Rough figures, taken from calculations and perturbed at random.

Q: What is the approximate r²SCAN GB segregation free energy for the Ta host with Hg solute at T = 450 K? A: -0.21 eV.
According to approximate r²SCAN, the GB segregation free energy for the Ta host with Co solute at T = 750 K equals about -0.95 eV.
Entry for the W host with Co solute at T = 900 K: approximate r²SCAN GB segregation free energy = -0.97 eV.
Turning to the Cu host with In solute at T = 650 K, the approximate r²SCAN GB segregation free energy amounts to -0.55 eV.
Approximate r²SCAN puts the GB segregation free energy for the Mo host with Ir solute at T = 550 K at about -1.2 eV.
Question: For the Ru host with Sc solute at T = 600 K, what is the GB segregation free energy in approximate r²SCAN? Answer: about -0.76 eV.
The short answer is that the approximate r²SCAN GB segregation free energy for the Co host with Pb solute at T = 500 K is -1.24 eV.
We consider the Ni host with Cl solute at T = 750 K, for which the approximate r²SCAN GB segregation free energy is -1.40 eV.
Approximate r²SCAN predicts the GB segregation free energy for Ru in hcp Co at 450 K to be -0.14 eV.
The approximate r²SCAN prediction for the GB segregation free energy of the Ni host with Sr solute at T = 700 K is -2.20 eV.
Our approximate r²SCAN estimate of the GB segregation free energy for the Pt host with Zn solute at T = 650 K is 0.09 eV.
When the W host with N solute at T = 400 K is treated with approximate r²SCAN, the GB segregation free energy is -3.2 eV.
